ML-r²SCAN on a learned potential's paths gives Zn migration by the vacancy mechanism in Zn2(AsO4)Br (C2/c) (charge: 2, path: the easiest) a migration barrier of 0.73 eV.

ML-HSE06 with spin–orbit coupling gives a Mg0.375Hg0.625Te/Cd0.5625Hg0.4375Te heterostructure, (110) orientation, at the in-plane lattice constant of CdTe (remark: this method failed a lab check) a VBO (Hg0.625Mg0.375Te relative to Hg0.4375Cd0.5625Te) of -0.14 eV.

ML-HSE06 with spin–orbit coupling predicts that an Al0.125Ga0.875As0.375P0.625/Ga0.5Al0.5P heterostructure, (110) orientation, at the in-plane lattice constant of AlAs (remark: this method failed a lab check) has a VBO (Al0.125Ga0.875As0.375P0.625 relative to Al0.5Ga0.5P) of 0.36 eV.

ML-r²SCAN+rVV10 predicts that a film of R-3 MgTiO3(0001) on R-3c Al2O3(01-12), fit 2 (remark: this method failed a lab check) has a work of separation of 1.58 J m-2.

ML-HSE06 hybrid DFT gives Ge_P in monoclinic ordered GaAs0.5P0.5 (C2, #5) (remark: further charges may be stable) a trap level Et − Ev (1−/0) of 0.13 eV.

ML-r2SCAN meta-GGA gives the (110) surface of PbBi2Si3O9(TeO3) (P213) an ionization potential (IP) of 6.13 eV.

ML-r2SCAN meta-GGA gives tetragonal AlPtSi2Sr (I-4m2, #119) a free-carrier plasma frequency of 4.28 eV.

ML-r2SCAN meta-GGA predicts that tetragonal AgNd2Rh2 (P4/mbm, #127) has a bulk resistivity at room temperature of 47 μΩ·cm.